| Crystal | Theory | Remark | Work of separation [J m⁻²] |
|---|---|---|---|
| CuPd(110) on ZrSi(210) (FeB structure) | ML-r²SCAN+rVV10 | this method failed a lab check | 3.56 |
| Tl(0001) bonded to Sc-ended aluminium diboride-type ScB2(0001) | ML-r²SCAN+rVV10 | this method failed a lab check | 1.82 |
| Al(111) bonded to monazite-type LaPO4(001) | ML-r²SCAN+rVV10 | this method failed a lab check | 0.64 |
| Bi(0001) on LiGaO2(100) (β-NaFeO2 structure) | ML-r²SCAN+rVV10 | this method failed a lab check | 0.66 |
| W(110) bonded to rutile-type OsO2(101) | ML-r²SCAN+rVV10 | this method failed a lab check | 4.24 |
| AgMg(110) bonded to tugarinovite-type WO2(111) | ML-r²SCAN+rVV10 | this method failed a lab check | 1.59 |
| Pb(111) bonded to anti-CdI2-type Nb2C(01−11) | ML-r²SCAN+rVV10 | this method failed a lab check | 1.91 |
| Pt(111) bonded to orthorhombic perovskite-type YAlO3(010) | ML-r²SCAN+rVV10 | this method failed a lab check | 1.87 |
| Mo(110) bonded to molybdite-type MoO3(100) | ML-r²SCAN+rVV10 | this method failed a lab check | 2.56 |
| CuAu(101) bonded to Hf-ended orthorhombic perovskite-type SrHfO3(101) | ML-r²SCAN+rVV10 | this method failed a lab check | 1.19 |
| Ag(111) bonded to wurtzite-type BeO(11−20) | ML-r²SCAN+rVV10 | this method failed a lab check | 0.51 |
| Na(110) on La-ended La2SiO5(010) (X1 oxyorthosilicate structure) | ML-r²SCAN+rVV10 | this method failed a lab check | 0.57 |
| Ni(001) bonded to Sc-ended aluminium diboride-type ScB2(11−21) | ML-r²SCAN+rVV10 | this method failed a lab check | 3.34 |
| Pd(001) bonded to rock salt-type KBr(110) | ML-r²SCAN+rVV10 | this method failed a lab check | 0.70 |
| Mo(110) bonded to baryte-type BaSO4(001) | ML-r²SCAN+rVV10 | this method failed a lab check | 0.62 |
| Cu(111) on Zr-ended SrZrO3(101) (orthorhombic perovskite structure) | ML-r²SCAN+rVV10 | this method failed a lab check | 1.18 |
| Ir(001) bonded to tugarinovite-type MoO2(100) | ML-r²SCAN+rVV10 | this method failed a lab check | 2.44 |
| Rh(111) on TaN-ended TaN(10−11) (tungsten carbide structure) | ML-r²SCAN+rVV10 | this method failed a lab check | 4.20 |
| NiAl(110) bonded to anti-CdI2-type Ta2C(01−11) | ML-r²SCAN+rVV10 | this method failed a lab check | 3.32 |
| Mo(110) bonded to scheelite-type BaWO4(101) | ML-r²SCAN+rVV10 | this method failed a lab check | 0.70 |
| Rh(001) bonded to B-type pentoxide-type Ta2O5(100) | ML-r²SCAN+rVV10 | this method failed a lab check | 1.55 |
| Pb(001) bonded to anti-CdI2-type Ta2C(01−11) | ML-r²SCAN+rVV10 | this method failed a lab check | 1.73 |
| Cu3Au(111) bonded to zircon-type YPO4(100) | ML-r²SCAN+rVV10 | this method failed a lab check | 0.71 |
| Sb(0001) on YF3(010) (β-YF3 structure) | ML-r²SCAN+rVV10 | this method failed a lab check | 0.21 |